Note: every value here is a machine-learned estimate of the named method's result; none was calculated or measured. Some random noise has been added.

If you need the segregation energy for S occupying one Si site at the boundary between Si (110) and a film of CuAl (relaxed from COD 9017528) (remark: an idealized interface), surrogate r2SCAN meta-GGA gives -2.51 eV.
In the case of interstitial Ru at the interface that Si (100) forms with a-TaYO$_{4}$ (remark: an idealized interface; a learned potential made the glass), the solute segregation energy (energy with the dopant at its preferred interface site less that with it in the semiconductor) from surrogate r2SCAN meta-GGA is -0.8 eV.
Method: surrogate r2SCAN meta-GGA; property: best-site segregation energy; structure: the Ta_i defect placed at the MgIn-on-Si (100) interface (remark: an idealized interface); value: -1.4 eV.
Surrogate r2SCAN meta-GGA predicts the interfacial segregation energy for one Be atom in place of a host Si atom placed at the Li-on-SiGe (110) interface (remark: an idealized interface) to be -1.0 eV.
Property: segregation energy; system: B occupying one Si site located at the Si (100)/Sr boundary (remark: an idealized interface); surrogate r2SCAN meta-GGA value: about -0.5 eV.
Using surrogate r2SCAN meta-GGA, we find that the segregation energy per atom (most stable interface position minus a position inside the semiconductor) for a substitutional Se atom located at the Si (111)/PdGe (MnP type) boundary (remark: an idealized interface) is -1.4 eV.
Result for N on the Si sublattice at the junction of HfN and Si (100) (remark: an idealized interface), surrogate r2SCAN meta-GGA level, segregation energy per atom (most stable interface position minus a position inside the semiconductor): -1.7 eV.
This section concerns a single Na interstitial at an interface site in the Er/Si (111) stack (remark: an idealized interface), whose segregation energy (final minus initial energy as the dopant leaves the semiconductor interior for the best interface site) in surrogate r2SCAN meta-GGA is -1.3 eV.
For P occupying one Ge site at the boundary between Ge (111) and a film of Cr (remark: an idealized interface), we find the surrogate r2SCAN meta-GGA segregation energy to be -1.7 eV.
The entry for an extra Li atom between lattice sites sitting between the FeB$_{4}$ (relaxed from COD 1512396) film and the Si (110) surface (remark: an idealized interface) records the surrogate r2SCAN meta-GGA bulk-to-interface transfer energy (dopant energy at the best interface site minus that in the semiconductor) as about -0.2 eV.
Method: surrogate r2SCAN meta-GGA; property: segregation energy per dopant atom; structure: the Cd/Si (100) interface with the Sb-on-Si substitution (remark: an idealized interface); value: about -1.55 eV.
Method: surrogate r2SCAN meta-GGA; property: interface segregation energy; structure: an extra F atom between lattice sites at the interface of SiGe (100) with an overlayer of a-La$_{0.6}$Sc$_{0.4}$O$_{1.5}$ (remark: an idealized interface; a learned potential made the glass); value: -1.6 eV.
With exchange and correlation described by surrogate r2SCAN meta-GGA, the energy of segregation (dopant at the optimal interface site minus dopant in the semiconductor) for an extra Hf atom between lattice sites at the boundary between SiGe (100) and a film of Tm (remark: an idealized interface) is -1.5 eV.
The surrogate r2SCAN meta-GGA number for the bulk-to-interface segregation energy of interstitial Pd at the interface of Si (100) with an overlayer of ScZn (remark: an idealized interface) is -2.46 eV.
For N occupying one Si site placed at the Nb-on-Si (110) interface (remark: an idealized interface), the segregation energy (best interface site versus semiconductor bulk, negative values favour pile-up) at the surrogate r2SCAN meta-GGA level of theory is -3.0 eV.
